# Values estimated by a neural network for real and hypothetical materials (not first-principles results)

[ML-r²SCAN+rVV10 on a learned potential's paths] SrO (Fm-3m), Sr vacancy migration, ion charge: 2, path: the easiest: migration barrier Em = 1.8 eV
[ML-r²SCAN on a learned potential's paths] Si (Fm-3m), Si_i migration, path: the easiest: migration barrier Em = 0.3 eV
[ML-r²SCAN on a learned potential's paths] Ag2BeSiS4 (I-4), Si_i migration, ion charge: 2, path: the easiest: migration barrier Em = 0.8 eV
[ML-HSE06 on a learned potential's paths] zircon GdVO4, Gd_i migration, ion charge: 3, path: the easiest: migration barrier Em = 0.8 eV
[ML-HSE06 on a learned potential's paths] MgZn2Be2Te5 (P1), Zn_i migration, ion charge: 1, path: the easiest: migration barrier Em = 0.4 eV
[ML-r²SCAN on a learned potential's paths] Cl (Fm-3m), Cl migration by the interstitial mechanism, path: the easiest: migration barrier Em = 0.4 eV
[ML-HSE06 on a learned potential's paths] Ac(OH)Br2 (P21/m), H_i migration, ion charge: 2, path: the easiest: migration barrier Em = 0.3 eV
[ML-r²SCAN on a learned potential's paths] Ca16Zr17N34 (F-43m), Ca_i migration, path: the easiest: migration barrier Em = 1.4 eV
[ML-r²SCAN on a learned potential's paths] Sr3ZrO5 (Immm), Sr vacancy migration, ion charge: 3, path: the easiest: migration barrier Em = 1.1 eV
[ML-HSE06 on a learned potential's paths] zinc-blende AlN, Al vacancy migration, ion charge: 3, path: the easiest: migration barrier Em = 2.3 eV
[ML-r²SCAN on a learned potential's paths] YTi2In4 (I4/mmm), In migration by the interstitial mechanism, path: the easiest: migration barrier Em = 0.3 eV
[ML-r²SCAN+rVV10 on a learned potential's paths] VS2 (C2/m), S vacancy migration, path: the easiest: migration barrier Em = 0.8 eV